Machine-learning estimates, not calculations

We ran ML-predicted r2SCAN+rVV10 on a hexagonal TaB₂(0001)/tetragonal CuInTe₂(103) stack (remark: this method failed a lab check: work of separation) and found that its work of separation is 2.85 J/m2.
When an orthorhombic ScSi(010)/cubic InP(110) stack is calculated with ML-predicted r2SCAN+rVV10 (remark: this method failed a lab check: work of separation), the work of separation is 1.51 J/m2.
When Pm-3m CuAu3(100) on F-43m InP(100) is calculated with ML-predicted r2SCAN+rVV10 (remark: this method failed a lab check: work of separation), the work of separation is 2.45 J/m2.
When P63/mmc NiSb(10-10) on P42/m PdS(101) is calculated with ML-predicted r2SCAN+rVV10 (remark: this method failed a lab check: work of separation), the work of separation is 1.39 J/m2.
When P-4m2 InGaP2(112) [zincblende (110)] on P63/mmc YSF(10-10) is calculated with ML-predicted r2SCAN+rVV10, the work of separation is 0.71 J/m2.
We ran ML-predicted r2SCAN+rVV10 on an orthorhombic TiGe₂(001)/tetragonal InGaAs₂(001) [zincblende (100)] stack (remark: this method failed a lab check: work of separation) and found that its work of separation is 1.37 J/m2.
We ran ML-predicted r2SCAN+rVV10 on a monoclinic Ga₂O₃(100)/orthorhombic Na₃AgO₂(110) stack and found that its work of separation is 1.2 J/m2.
We ran ML-predicted r2SCAN+rVV10 on Ta₂Si(101) with a Tl(0001) overlayer (remark: this method has passed no lab check, and failed one on pairs that react) and found that its work of separation is 1.68 J/m2.
When an orthorhombic BaPd(010)/cubic NbRh₃(100) stack is calculated with ML-predicted r2SCAN+rVV10, the work of separation is 1.96 J/m2.
When PbF₂(110) with a RuAl(110) overlayer is calculated with ML-predicted r2SCAN+rVV10 (remark: this method failed a lab check: a work of adhesion's change between two substrates), the work of separation is 0.84 J/m2.
We ran ML-predicted r2SCAN+rVV10 on NiGe(011) with a Ca(001) overlayer (remark: this method has passed no lab check, and failed one on pairs that react) and found that its work of separation is 2.26 J/m2.
We ran ML-predicted r2SCAN+rVV10 on a cubic LaZn(100)/rhombohedral BaSnF₆(10-10) stack (remark: this method failed a lab check: work of separation) and found that its work of separation is 2.34 J/m2.
We ran ML-predicted r2SCAN+rVV10 on a hexagonal Ru₇B₃(0001)/rhombohedral Y₂C(0001) stack and found that its work of separation is 3.95 J/m2.
We ran ML-predicted r2SCAN+rVV10 on a tetragonal Y₂BiO₂(101)/cubic ZnAl₂S₄(110) stack (remark: this method failed a lab check: work of separation) and found that its work of separation is 1.27 J/m2.
When BaF₂(111) with a Sr(001) overlayer is calculated with ML-predicted r2SCAN+rVV10 (remark: this method failed a lab check: a work of adhesion's change between two substrates), the work of separation is 0.5 J/m2.
When I4/mcm Co2B(101) on P63/mmc PdTe(10-10) is calculated with ML-predicted r2SCAN+rVV10, the work of separation is 2.04 J/m2.